Surrogate-model predictions

crystal, method, remark, work of separation [J/m²]
Sr2NI(0001) on CaAl4O7(110), surrogate r2SCAN+rVV10, -, 0.39
Cu3Al(001) on BaAg5(0001), surrogate r2SCAN+rVV10, -, 2.21
Ta2Te3(20-1) on NbIr(100), surrogate r2SCAN+rVV10, -, 1.66
La2O2Te(101) on LaOCl(001), surrogate r2SCAN+rVV10, -, 0.39
hexagonal Co(10-10) on SrPd5(10-10), surrogate r2SCAN+rVV10, -, 3.03
Ni3P(110) on ScNi2(111), surrogate r2SCAN+rVV10, -, 3.59
Pnma TiSi(110) on Fm-3m ScS(100), surrogate r2SCAN+rVV10, -, 1.28
K(110) on Pd2Si(0001) (Fe2P structure), surrogate r2SCAN+rVV10, "this method has passed no lab check, and failed one on pairs that react", 1.26
VP(10-10) on NiSb2(101), surrogate r2SCAN+rVV10, -, 1.93
Co2FeAl(110) on SrAg5(0001), surrogate r2SCAN+rVV10, -, 2.53
MgB2(10-11) on KNdTe2(0001), surrogate r2SCAN+rVV10, this method failed a lab check: work of separation, 0.34
Hf2Si(101) on Y2BiO2(103), surrogate r2SCAN+rVV10, -, 1.98
HoMg(110) on Rb2PtS2(001), surrogate r2SCAN+rVV10, this method failed a lab check: work of separation, 0.54
Pd(111) on ZrN(100), surrogate r2SCAN+rVV10, -, 3.5
NdCd(111) on ZrNi3(0001), surrogate r2SCAN+rVV10, -, 3.15
KTaO3(100) on BaTe(100), surrogate r2SCAN+rVV10, -, 0.3
Cr(110) on SrSnO3(010), surrogate r2SCAN+rVV10, this method failed a lab check: work of separation, 3.54
HoRh(110) on ThTe(111), surrogate r2SCAN+rVV10, -, 2.35
P-3m1 BaMg2Sb2(0001) on Fm-3m PbS(111), surrogate r2SCAN+rVV10, -, 0.57
Zr(0001) on LaOBr(001), surrogate r2SCAN+rVV10, this method failed a lab check: a work of adhesion's change between two substrates, 0.8
BaSiO3(001) on KInTe2(110), surrogate r2SCAN+rVV10, -, 0.29
RbCaF3(100) on SnS2(0001), surrogate r2SCAN+rVV10, -, 0.26
WN(0001) on Re(0001), surrogate r2SCAN+rVV10, -, 7.96
Nb5Te4(110) on NaH(100), surrogate r2SCAN+rVV10, this method failed a lab check: work of separation, 0.4
InTe(111) on ScSi(010), surrogate r2SCAN+rVV10, -, 1.41
Sr2ZnN2(001) on CaMoO4(001), surrogate r2SCAN+rVV10, -, 0.88
FeNi3(111) on Ba2Nb5O9(001), surrogate r2SCAN+rVV10, -, 2.02
Si(111) on SrTe(100), surrogate r2SCAN+rVV10, -, 0.87
Nb(110) on La2SiO5(100), surrogate r2SCAN+rVV10, this method failed a lab check: a work of adhesion's change between two substrates, 1.48
Fe(110) on C49-type TiSi2(001), surrogate r2SCAN+rVV10, "this method has passed no lab check, and failed one on pairs that react", 3.96
Ir3Si(001) on MgIn2S4(100), surrogate r2SCAN+rVV10, this method failed a lab check: work of separation, 2.43
ZnTe(110) on RbTmO2(0001), surrogate r2SCAN+rVV10, -, 0.23